Estimated by a model fitted to DFT

Cmcm TaB(111) on R-3 BaSnF6(10-10)
functional: ML-predicted r2SCAN+rVV10
remark: this method failed a lab check: work of separation
work of separation per unit area: 1.48 J/m^2

LaNi2(110) on Sc3InN(110)
functional: ML-predicted r2SCAN+rVV10
work of separation per unit area: 2.41 J/m^2

ZnTe(110) on SrBi2O4(100)
functional: ML-predicted r2SCAN+rVV10
work of separation per unit area: 0.38 J/m^2

R3m NiS(02-21) on I-42d AgAlTe2(101)
functional: ML-predicted r2SCAN+rVV10
remark: this method failed a lab check: work of separation
work of separation per unit area: 0.53 J/m^2